Estimated by a model fitted to DFT

hafnon, HfSiO4, Ag on Si's site next to Sc on Si's site
functional: ML-estimated HSE06
remark: shallow levels aren't counted
0/-1 level, VBM-referenced: 1.05 eV

C (Fd-3m), nearest-neighbour pair of S occupying one C site and interstitial Li
functional: surrogate HSE06
remark: shallow levels aren't counted
ε(+1/0) − E_V: 3.59 eV

bixbyite In2O3, La on In's site next to a vacancy of In
functional: ML-predicted HSE06
remark: shallow levels aren't counted
thermodynamic charge transition level (+2/+1) from the valence band: 0.49 eV

4H-SiC (P63mc), gallium on the carbon site paired with interstitial chromium
functional: ML-estimated HSE06
remark: shallow levels aren't counted
energy of the 0/-1 transition above the valence band top: 3.07 eV

α-quartz SiO2 (P3221), nearest-neighbour configuration of Al at a site normally held by Si and the Na-on-Si substitution
functional: ML-predicted HSE06
remark: shallow levels aren't counted
-2/-3 ionization level above the VBM: 4.38 eV

wurtzite GaN, single F interstitial in the first coordination shell of Hf substituting for Ga
functional: ML-HSE06
remark: shallow levels aren't counted
transition level for +2/+1 relative to the VBM: 0.21 eV

monoclinic HfO2 (P21/c), Ca on the Hf site next to an extra, interstitial Fe atom
functional: surrogate HSE06
remark: shallow levels aren't counted
transition level above valence band (0/-1): 2.9 eV

beta-Si3N4, nearest-neighbor pair of oxygen at a nitrogen site and iron substituting for silicon
functional: estimated HSE06
remark: shallow levels aren't counted
transition level for +1/0 relative to the VBM: 0.29 eV

sphalerite-type CdTe, 1NN complex of Cu occupying one Cd site with In on the Cd sublattice
functional: ML-HSE06
remark: shallow levels aren't counted
+1/0 ionization level above the VBM: 0.03 eV

monoclinic ZrO2, nearest-neighbour configuration of the W-on-Zr substitution and a single Si atom replacing O
functional: estimated HSE06
remark: shallow levels aren't counted
transition level above valence band (+8/+6): 1.8 eV

zircon, ZrSiO4, W occupying one Si site with a single Zr vacancy as its nearest neighbour
functional: ML-predicted HSE06
remark: shallow levels aren't counted
E(-2/-3) − E_VBM: 4.76 eV

hexagonal La2O3, Si at a site normally held by La and Cr at an interstitial site on neighbouring sites
functional: ML-predicted HSE06
remark: shallow levels aren't counted
+1/-1 thermodynamic level (from VBM): 4.42 eV

c-BAs, As antisite on the B site complexed with an interstitial vanadium atom
functional: ML-estimated hybrid DFT (HSE06)
remark: shallow levels aren't counted
(2+/+) charge transition level above the VBM: 0.46 eV

β-Ga2O3 (C2/m), V_Ga-Be_i complex
functional: ML-estimated HSE06
remark: shallow levels aren't counted
+2/+1 level, VBM-referenced: 0.77 eV

2H-MoS2, Cu_Mo substitutional defect with Nb at a site normally held by Mo as its nearest neighbour
functional: estimated HSE06
remark: shallow levels aren't counted
thermodynamic -2/-3 level above the valence band: 1.18 eV

BN (F-43m), nearest-neighbour pair of the Zr_B substitutional defect and a single Na atom replacing B
functional: estimated HSE06
remark: shallow levels aren't counted
transition level above valence band (0/-1): 1.66 eV

rutile (TiO2), first-neighbour pair formed by Mg on the Ti sublattice and Mo at a site normally held by Ti
functional: ML-estimated HSE06
remark: shallow levels aren't counted
thermodynamic +2/0 level above the valence band: 0.34 eV

rutile GeO2 (P42/mnm), complex of a Zn_Ge substitution and a N_i interstitial
functional: estimated HSE06
remark: shallow levels aren't counted
ε(0/-1) referenced to the valence band edge: 1.99 eV

α-Al2O3, Na interstitial beside substitutional C on the O sublattice
functional: ML-estimated HSE06
remark: shallow levels aren't counted
ε(+1/0) − E_V: 3.18 eV

HfZrO4 (Pc), Be on Hf's site next to Ti on Zr's site, an ordered alloy
functional: estimated HSE06
remark: shallow levels aren't counted
transition level above valence band (-3/-4): 5.41 eV

cubic Y2O3, Fe interstitial beside a missing Y atom
functional: estimated HSE06
remark: shallow levels aren't counted
E(0/-1) − E_VBM: 2.06 eV

CuAu-type InGaAs2, Al_Ga substitution next to a W_Ga substitution, an ordered alloy
functional: ML-predicted HSE06
remark: shallow levels aren't counted
ε(+2/+1) referenced to the valence band edge: 0.22 eV

periclase (MgO), substitutional Ti on the Mg site immediately neighbouring one K atom in an interstitial position
functional: ML-HSE06
remark: shallow levels aren't counted
+3/+2 ionization level above the VBM: 2.65 eV

rhombohedral perovskite LaAlO3, Y_Al substitution next to an extra, interstitial carbon atom
functional: estimated HSE06
remark: shallow levels aren't counted
transition level for -1/-2 relative to the VBM: 4.08 eV

tetragonal SrTiO3, Na_Sr substitution beside a beryllium atom occupying a titanium site
functional: surrogate HSE06
remark: shallow levels aren't counted
E(0/-1) − E_VBM: 0.51 eV

bixbyite Sc2O3, one La atom in place of a host Sc atom with one Ta atom in place of a host Sc atom as its nearest neighbour
functional: ML-predicted HSE06
remark: shallow levels aren't counted
-1/-2 charge-state transition energy above the VBM: 5.43 eV

SiGe, ordered as zinc blende (the real alloy is random), 1NN complex of substitutional P on the Si site with substitutional O on the Si site
functional: ML-predicted HSE06
remark: shallow levels aren't counted
+2/+1 ionization level above the VBM: 0.01 eV

bulk 2H-WSe2, Cl on Se's site next to Si on W's site
functional: ML-estimated HSE06
remark: shallow levels aren't counted
transition level above valence band (0/-1): 0.25 eV

diamond cubic Si, single Ni interstitial immediately neighbouring the F interstitial
functional: surrogate HSE06
remark: shallow levels aren't counted
transition level above valence band (+1/-1): 0.73 eV

litharge-type SnO, Li on Sn's site next to N on O's site
functional: ML-predicted HSE06
remark: shallow levels aren't counted
E(+1/0) − E_VBM: 0.18 eV

zinc-blende GaAs, missing gallium atom beside a barium atom occupying a gallium site
functional: ML-estimated HSE06
remark: shallow levels aren't counted
E(-2/-3) − E_VBM: 1.05 eV

zinc-blende GaP, C_P-Zn_Ga pair
functional: ML-predicted HSE06
remark: shallow levels aren't counted
0/-1 ionization level above the VBM: 0.01 eV